Machine-learning estimates for real and hypothetical materials (not simulated directly):

We ran ML-r2SCAN with HSE06's shift on non-crystalline HfGa (atomic ratio Hf:Ga = 93:7) (remark: a learned potential made the glass; this method failed a lab check) and found that its predicted Tauc optical gap is 2.60 eV.

When GeAsS glass (atomic ratio Ge:As:S = 28:27:45) is calculated with ML-r2SCAN with HSE06's shift (remark: a learned potential made the glass; this method failed a lab check), the predicted Tauc optical gap is 1.44 eV.

We ran ML-r2SCAN with HSE06's shift on InTe glass (atomic ratio In:Te = 5:95) (remark: a learned potential made the glass; this method failed a lab check) and found that its predicted Tauc optical gap is 0.50 eV.

We ran ML-r2SCAN with HSE06's shift on melt-quenched amorphous Ta2O5-ZrO2-Lu2O3 (32.3 mol% Ta2O5 and 21.5 mol% Lu2O3, balance ZrO2) (remark: a learned potential made the glass; this method failed a lab check) and found that its predicted Tauc optical gap is 4.90 eV.

We ran ML-r2SCAN with HSE06's shift on amorphous Si59Mo41 oxide (remark: a learned potential made the glass; this method failed a lab check) and found that its predicted Tauc optical gap is 4.30 eV.

When TaSeS glass (atomic ratio Ta:Se:S = 19:31:50) is calculated with ML-r2SCAN with HSE06's shift (remark: a learned potential made the glass; this method failed a lab check), the predicted Tauc optical gap is 1.69 eV.

When amorphous Si39Fe61 is calculated with ML-r2SCAN with HSE06's shift (remark: a learned potential made the glass; this method failed a lab check), the predicted Tauc optical gap is 3.10 eV.

We ran ML-r2SCAN with HSE06's shift on B21.4Ti15.5O63.1 glass (remark: a learned potential made the glass; this method failed a lab check) and found that its predicted Tauc optical gap is 4.34 eV.

We ran ML-r2SCAN with HSE06's shift on Si15.8Al11.3Ti8.1O64.8 glass (remark: a learned potential made the glass; this method failed a lab check) and found that its predicted Tauc optical gap is 4.51 eV.

When SiSeS glass (atomic ratio Si:Se:S = 10:19:71) is calculated with ML-r2SCAN with HSE06's shift (remark: a learned potential made the glass; this method failed a lab check), the predicted Tauc optical gap is 2.15 eV.

When Al–Si–O–N glass (24.1 at.% Al, 19.7 at.% Si, 17.4 at.% O and 38.8 at.% N) is calculated with ML-r2SCAN with HSE06's shift (remark: a learned potential made the glass; this method failed a lab check), the predicted Tauc optical gap is 4.62 eV.

When Al15.5Si15.2La6.3O63 glass is calculated with ML-r2SCAN with HSE06's shift (remark: a learned potential made the glass; this method failed a lab check), the predicted Tauc optical gap is 6.54 eV.

We ran ML-r2SCAN with HSE06's shift on Nb25.6Al4.2O70.2 glass (remark: a learned potential made the glass; this method failed a lab check) and found that its predicted Tauc optical gap is 4.21 eV.

We ran ML-r2SCAN with HSE06's shift on Ta24.93Si3.52Al0.88O70.67 glass (remark: a learned potential made the glass; this method failed a lab check) and found that its predicted Tauc optical gap is 4.77 eV.

When Sn19.4Zn12.2W4.3O64 glass is calculated with ML-r2SCAN with HSE06's shift (remark: a learned potential made the glass; this method failed a lab check), the predicted Tauc optical gap is 2.98 eV.

We ran ML-r2SCAN with HSE06's shift on GeSbTeSe glass (atomic ratio Ge:Sb:Te:Se = 15:13:26:46) (remark: a learned potential made the glass; this method failed a lab check) and found that its predicted Tauc optical gap is 1.11 eV.